Estimates, from a fitted model

# ML-estimated forbidden gap [electron-volts]; ML-estimated bulk modulus B [gigapascals]; ML-estimated enthalpy of formation ΔH_f [eV per atom]; ML-estimated Hill shear modulus [GPa]; ML-estimated total thermal conductivity [W/(m K)]
chalcopyrite-type SiBeP₂ | 2.0 105 -0.50 72 61
Ag₂CdGeS₃.₈₈Se₀.₁₂ | 2.2 57 -0.43 17 0.58
Cs₂CoBiS₄H | 1.7 19.8 -0.80 10 0.57
CsAsS₂ | 2.6 12.9 -0.77 6.6 0.98
V₂LiAsS₁₀ | 1.4 20.7 -0.62 12 1.59
NaGaGe₃Se₇.₆₈S₀.₃₂ | 2.4 26.6 -0.56 13 0.71
Pd₂FeLiH₇ | 2.0 66 -0.14 29 13.1
CrCl2.2F0.8 | 2.4 24.5 -1.80 19 2.17
Be₀.₁Mn₀.₉F₂ | 8.6 88 -3.01 31 3.57
TaO₁.₉₄S₀.₀₆ | 0.33 225 -2.81 90 3.26
BPb₅.₅₂Sr₀.₄₈BrO₇ | 2.9 38.8 -1.59 18 0.78
Zr₂Cs₃F₅Se₁₈ | 1.8 15.8 -1.12 9 0.65
AgNbS₃ | 0.8 86 -0.77 34 1.14
Al2Sr3N4 | 3.0 101 -1.22 53 2.70
Sc₂W₀.₇₅Mo₂.₂₅O₁₂ | 3.6 39.3 -2.58 25 2.73
Sr₂Al₁.₃₄Mn₀.₆₆O₅ | 3.2 113 -3.15 55 2.24
Cu₁.₂Ag₀.₈GeTeSe₂ | 0.72 55 -0.23 18 0.63
BaZrTe₀.₉₆Se₀.₀₄O₆ | 3.9 88 -2.61 42 3.72
Li₆Ba₂Te₂O₇ | 3.2 58 -2.08 33 1.81
BaGa5Co3Mo3O22 | 2.2 94 -2.02 44 2.15
Al₀.₉₅Mn₀.₀₅MoO₇V | 2.5 51 -2.41 32 2.86
Cu₀.₂Li₀.₈BiSCl₂ | 1.4 35.6 -1.10 16 0.71
Tb₃BrO₄ | 5.1 97 -3.68 44 3.42
Bi₁₃O₁₇Br₃ | 2.7 41.2 -1.25 23 0.96
BaMg0.97Zn0.03SnSe4 | 2.1 28.8 -1.28 16 0.84
WBiGaO₆ | 3.2 127 -1.94 59 2.10
Ba₀.₉Sr₀.₁B₁₅ | 1.0 179 -0.25 170 39.0
Ga2Cu0.92K0.08S3.5 | 2.3 61 -0.86 30 2.51
Gd₀.₆₃Er₀.₃₇VO₄ (I4₁/amd, No. 141) | 3.6 127 -3.15 49 6.8
KAsVS₅ | 1.5 17.9 -0.75 10 1.23
Cu₀.₂₂Bi₁.₉₄As₀.₀₆Se₃ | 0.69 39.9 -0.31 17 0.62
TiTa₆Sc₆Sr₃O₂₉ | 3.9 147 -3.47 70 1.93